These calculated values have been blurred a little, so none is exact

According to approximate hybrid DFT (HSE06), a pair made of substitutional Ga on the Al site and substitutional C on the O site (Ga_Al–C_O) in α-Al2O3 has a complex binding energy (isolated defects minus complex) for C_O^× + Ga_Al^× ⇌ (C_O-Ga_Al)^× of 0.45 eV. According to approximate hybrid DFT (HSE06), Al on Si's site next to interstitial K in alpha-quartz SiO2 (P3221) (remark: the host may rearrange around Al_Si–K_i(-2); some electrons of Al_Si–K_i(-2) may be the host's own; the host may rearrange around K_i(-1)) has a complex binding energy (isolated defects minus complex) for Al_Si′ + K_i′ ⇌ (Al_Si-K_i)′′ of 0 eV. At the approximate hybrid DFT (HSE06) level, a pair made of substitutional Li on the Al site and substitutional Li on the Al site (Li_Al–Li_Al) in 2H-AlN (remark: the host may rearrange around Li_Al–Li_Al(0); Li_Al–Li_Al can rearrange into a lower defect) shows a complex binding energy (isolated defects minus complex) for neutral pair from neutral constituents of 1.3 eV. At the approximate hybrid DFT (HSE06) level, B on Si's site next to a vacancy of Si in diamond cubic Si (Fd-3m) shows a complex binding energy (isolated defects minus complex) for neutral pair from neutral constituents of 0.94 eV. At the approximate hybrid DFT (HSE06) level, a pair made of substitutional Be on the Si site and substitutional B on the Si site (Be_Si–B_Si) in 4H-SiC (P6_3mc) shows a complex binding energy (isolated defects minus complex) for B_Si′ + Be_Si′′ ⇌ (B_Si-Be_Si)′′′ of -1.34 eV. According to approximate hybrid DFT (HSE06), a pair made of substitutional Cl on the Te site and substitutional As on the Te site (Cl_Te–As_Te) in zinc-blende CdTe has a complex binding energy (isolated defects minus complex) for neutral pair from neutral constituents of 1.32 eV. At the approximate hybrid DFT (HSE06) level, a pair made of substitutional O on the N site and substitutional Al on the B site (O_N–Al_B) in h-BN shows a complex binding energy (isolated defects minus complex) for Al_B′ + O_N^× ⇌ (Al_B-O_N)′ of 3.22 eV. According to approximate hybrid DFT (HSE06), P on Si's site next to Ti on Hf's site in HfSiO4 (I41/amd) has a complex binding energy (isolated defects minus complex) for P_Si′ + Ti_Hf′′ ⇌ (P_Si-Ti_Hf)′′′ of 0.13 eV.